ML-DFT (r2SCAN) gives monoclinic K₄Na₂P₃H₃O₁₂ (No. 4) (remark: without LO-TO splitting) a highest zone-center phonon frequency of 2908 cm-1.
ML-r²SCAN+rVV10 gives tetragonal Al₄GeP₃ (No. 115) (remark: without LO-TO splitting) a highest zone-center phonon frequency of 455 cm-1.